These calculated values have been blurred a little, so none is exact.

The approximate HSE06 + SOC prediction for the electron injection barrier shift of Sn substituting for Si in plane 3 (site 3, 4 Si neighbors) at the a-Ni0.50Si0.50/Si interface, sample 4 is about -0.02 eV.
At the approximate HSE06 + SOC level, the electron injection barrier shift for a substitutional phosphorus impurity at the a-Ti0.33(Si,Ge)0.67-on-Si0.5Ge0.5 contact (sample 3, atomic plane 3, Si site 1, first shell of 1 Ge and 3 Si) is about -0.9 eV.
Note on the Ga_Si point defect with 6 Ti, 1 Ge and 2 Si neighbours in amorphous Ti0.50(Si,Ge)0.50 at its contact with the Si0.5Ge0.5 substrate (site 11 of sample 4): electron injection barrier shift with approximate r²SCAN (VASP, relaxed) is -0.1 eV.
Question: For the P-doped a-Ti0.50Si0.50/Si contact (wide-cell sample 1, dopant on Si site 8 in plane 5, with 4 Si neighbors), what is the electron injection barrier shift in approximate r²SCAN (VASP, relaxed)? Answer: about -0.23 eV.
Going by approximate r²SCAN (Ansatz, on VASP's structure), the electron injection barrier shift for a substitutional aluminum impurity at the a-Ti0.50(Si,Ge)0.50-on-Si0.5Ge0.5 contact (sample 3, atomic plane 3, Si site 1, first shell of 2 Ge and 2 Si) should be 0.2 eV.
Density functional theory with approximate HSE06 + SOC puts the electron injection barrier shift for the P-doped a-Ti0.50Si0.50/Si contact (wide-cell sample 1, dopant on Si site 1 in plane 3, with 4 Si neighbors) at -0.4 eV.
Method: approximate HSE06 + SOC; property: electron injection barrier shift; structure: a-Ti0.50Si0.50/Si contact sample #1 with Si-site P in the film (site #8, neighbors 7 × Ti, 1 × Si); value: about -0.03 eV.
[approximate r²SCAN (VASP, relaxed)] The electron injection barrier shift for a substitutional arsenic impurity at the a-Ti0.50(Si,Ge)0.50-on-Si0.5Ge0.5 contact (sample 1, atomic plane 2, Si site 1, first shell of 1 Ge and 3 Si) is -0.47 eV.
Our approximate r²SCAN (VASP, relaxed, force limit: 0.01, spin orbit: False) estimate of the electron injection barrier shift for Sb substituting for Si in plane 5 (site 1, 4 Si neighbors) at the a-Mo0.33Si0.67/Si interface, sample 3 is about -1.3 eV.
